README: all listed values are machine-learned estimates of what the stated method would give and should not be cited as calculations or measurements. Some random noise has been added.

Note on the Pt3Sn(111)-on-fluorite-structured CaF2(111) interface carrying a sheet density of 1.1e15 chromium atoms per cm² (remark: this method failed a lab check: a work of adhesion's change between two substrates): relaxed work of separation (cost per unit area of detaching the film, with the impurity on the more favourable face) with ML-predicted r²SCAN+rVV10 is about 1.0 J/m2.
ML-predicted r²SCAN work of separation for the interface between Na(110) and N-terminated TaN(11-21) (ε-TaN type) containing a sheet density of 3.8e14 chlorine atoms per cm² (remark: not checked against measurements): 1.3 J/m2.
Modelling Al3Sc(111) on anti-CdI2-structured Ta2C(0001) with aluminum at 0.44 monolayer coverage where the two meet (remark: this method has passed no lab check, and failed one on pairs that react) with ML-predicted r²SCAN+rVV10, one finds that the separation energy per unit area (after relaxation, impurity kept on the side that minimizes the energy) is 2.5 J/m2.
Here the impurity-modified work of separation for W(110) in contact with Ti-terminated Mn5Si3-structured Ti5Si3(0001) across an interface containing oxygen at a coverage of 0.40 ML (remark: this method has passed no lab check, and failed one on pairs that react) is given by ML-predicted r²SCAN+rVV10 as 2.3 J/m2.
Here the work of separation for Sn(100) on anti-anatase-structured Mo2N(101) with hydrogen at a dose of 1.0e15 cm^-2 trapped beneath the film (remark: this method has passed no lab check, and failed one on pairs that react) is given by ML-predicted r²SCAN+rVV10 as 1.21 J/m2.
Estimated film-substrate work of separation (including relaxation, with the impurity remaining on the surface where it is more stable) for the interface between Co(0001) and CrB-structured VB(111) containing 8.6 atoms of nitrogen per square nanometre (remark: this method has passed no lab check, and failed one on pairs that react) (ML-predicted r²SCAN+rVV10): 3.24 J/m2.
Going by ML-predicted r²SCAN+rVV10, the impurity-modified work of separation for Pb(111)/scheelite-structured CaMoO4(112) with carbon at 1/3 monolayer coverage between film and substrate (remark: this method failed a lab check: a work of adhesion's change between two substrates) should be 0.6 J/m2.
